Machine-learning estimates, not calculations

crystal  symmetry  system  theory  result
sapphire (Al2O3)  -  Ti-Na pair (Ti_Al–Na_Al)  ML-DFT-HSE06  binding energy (positive if they attract) (Fermi level at mid-gap) 1.29 eV
HfO2  Pca2_1  vacancy-Sn pair (v_O–Sn_Hf)  ML-predicted DFT-HSE06  binding energy (positive if they attract) (Sn_Hf(-1) + v_O(0) → Sn_Hf–v_O(-1)) 1.68 eV
diamond cubic Si  -  Pt-Ge pair (Pt_Si–Ge_Si)  ML-estimated DFT-HSE06  binding energy (positive if they attract) (Fermi level at the conduction band's bottom) 0.01 eV
alpha-GaN  -  Fe-O pair (Fe_i–O_N)  surrogate DFT-HSE06  binding energy (positive if they attract) (Fermi level at mid-gap) -0.61 eV